These calculated values have been blurred a little, so none is exact.

For the Ir Σ11(113) GB with P substituted at its most open site, the approximate r2SCAN (VASP, on a learned potential's structure, cutoff ev: 450, mesh ang: 32) per-defect segregation energy is about -1.5 eV.
The short answer is that the approximate r²SCAN per-defect segregation energy for a Σ5(210) grain boundary in Cu with Si in hole 1, in a 2-fold cell is about -0.49 eV.
In approximate r2SCAN (Ansatz, on a learned potential's structure, grain ang: 15, mesh ang: 45, relaxed ang: 10), the per-defect segregation energy associated with a Σ5(210) grain boundary in iridium with sulfur segregated to interstitial site 1 is -2.12 eV.
[approximate r²SCAN] The per-defect segregation energy for a (10-12) grain boundary in Ru with C at interstitial site 2, in a 2-fold supercell is about -0.8 eV.
With the approximate r²SCAN functional, the per-defect segregation energy for a Σ7(123) Cu GB whose interstitial site 2 is occupied by O works out to about -1.0 eV.
In this work, the per-defect segregation energy for Mo Σ5(210) GB (×2 cell) + O_i (site 1) + S_i (site 2) + Mo vacancy (loose site) at the approximate r2SCAN (Ansatz, on a learned potential's structure, coarse mesh) level is about -2.02 eV.
[approximate r2SCAN (VASP, on a learned potential's structure, coarse mesh)] The per-defect segregation energy for a Σ3(112) boundary in iridium containing an interstitial chlorine impurity at site 1 is about -2.8 eV.
Our approximate LDA (VASP, on a learned potential's structure, mesh ang: 32) estimate of the per-defect segregation energy for a Σ5(310) grain boundary in rhodium with boron segregated to interstitial site 1 is about -1.15 eV.
For a (10-12) grain boundary in Ru with a vacancy at the tight site in a 3-fold supercell, the per-defect segregation energy at the approximate LDA (VASP, on a learned potential's structure) level of theory is -1.63 eV.
